Surrogate-model predictions

corundum (Al2O3), defect pair of an O interstitial and a Cu interstitial defect by ML-HSE06 (remark: shallow levels aren't counted) → transition level ε(0/-1) measured from the VBM 4 eV
alpha-quartz SiO2 [P3221], defect pair of Lu at the Si position and C at the O position by estimated HSE06 (remark: shallow levels aren't counted) → transition level ε(-2/-3) measured from the VBM 6.1 eV
ferroelectric orthorhombic HfO2, defect pair of Ti at the Hf position and Ca at the Hf position by ML-estimated HSE06 (remark: shallow levels aren't counted) → transition level ε(-3/-4) measured from the VBM 5.57 eV
2H-WSe2, defect pair of a Ni interstitial defect and Lu at the W position by surrogate HSE06 (remark: shallow levels aren't counted) → transition level ε(0/-1) measured from the VBM 0.28 eV
rutile SnO2, defect pair of a N interstitial defect and S at the O position by ML-HSE06 (remark: shallow levels aren't counted) → transition level ε(+6/+3) measured from the VBM 0.55 eV
cubic Sc2O3, defect pair of a C interstitial defect and Ba at the Sc position by surrogate HSE06 (remark: shallow levels aren't counted) → transition level ε(-2/-3) measured from the VBM 4.39 eV
sinoite (Si2N2O), defect pair of Fe at the Si position and C at the Si position by ML-estimated HSE06 (remark: shallow levels aren't counted) → transition level ε(-2/-4) measured from the VBM 6.27 eV
Si, defect pair of a Na interstitial defect and a Fe interstitial defect by estimated HSE06 (remark: shallow levels aren't counted) → transition level ε(+2/+1) measured from the VBM 0.33 eV
GaN, defect pair of Cd at the Ga position and Ba at the Ga position by ML-predicted HSE06 (remark: shallow levels aren't counted) → transition level ε(0/-1) measured from the VBM 0.99 eV
cubic diamond (C), defect pair of a substitutional Zn impurity and a substitutional Mg impurity by surrogate HSE06 (remark: shallow levels aren't counted) → transition level ε(-1/-2) measured from the VBM 4.11 eV
GaAs, defect pair of In at the Ga position and As on the Ga site by surrogate HSE06 (remark: shallow levels aren't counted) → transition level ε(+1/0) measured from the VBM 0.81 eV
beta-SiC, defect pair of a Cr interstitial defect and P at the Si position by estimated HSE06 (remark: shallow levels aren't counted) → transition level ε(+3/+2) measured from the VBM 0.31 eV
molybdenite (MoS2) [P63/mmc], defect pair of a Fe interstitial defect and Sr at the Mo position by surrogate HSE06 (remark: shallow levels aren't counted) → transition level ε(0/-1) measured from the VBM 1.17 eV
InP, defect pair of Mo at the In position and Al at the In position by estimated HSE06 (remark: shallow levels aren't counted) → transition level ε(+2/+1) measured from the VBM 0.49 eV
GaP, defect pair of a Li interstitial defect and As at the Ga position by surrogate HSE06 (remark: shallow levels aren't counted) → transition level ε(+3/+2) measured from the VBM 0.35 eV
wurtzite ZnO [P63mc], Ag on Zn's site next to a vacancy of Zn by surrogate HSE06 (remark: shallow levels aren't counted) → transition level ε(-1/-2) measured from the VBM 1.22 eV
rutile (TiO2), defect pair of an O vacancy and Mn at the Ti position by surrogate HSE06 (remark: shallow levels aren't counted) → transition level ε(+2/+1) measured from the VBM 1.56 eV
AlN, defect pair of Si at the N position and Li at the Al position by surrogate HSE06 (remark: shallow levels aren't counted) → transition level ε(+3/+2) measured from the VBM 1.46 eV
HfZrO4 [Pc], defect pair of K at the Hf position and Ge at the Hf position, chemically ordered alloy by estimated HSE06 (remark: shallow levels aren't counted) → transition level ε(+1/-1) measured from the VBM 1.1 eV
bixbyite In2O3 [Ia-3], defect pair of Se at the O position and Al at the In position by ML-estimated HSE06 (remark: shallow levels aren't counted) → transition level ε(+2/0) measured from the VBM 1.52 eV
monoclinic ZrO2 [P21/c], defect pair of a Ni interstitial defect and a Na interstitial defect by ML-predicted HSE06 (remark: shallow levels aren't counted) → transition level ε(+1/0) measured from the VBM 4.77 eV
h-BN, defect pair of F at the N position and Al at the B position by ML-predicted HSE06 (remark: shallow levels aren't counted) → transition level ε(-1/-2) measured from the VBM 5.38 eV
InGaZnO4 [P2/m], defect pair of Te at the O position and Hf at the In position, chemically ordered alloy by ML-estimated HSE06 (remark: shallow levels aren't counted) → transition level ε(+5/+3) measured from the VBM 0.15 eV
β-Si3N4 [P63/m], defect pair of Mg at the Si position and C at the N position by ML-HSE06 (remark: shallow levels aren't counted) → transition level ε(0/-1) measured from the VBM 1.43 eV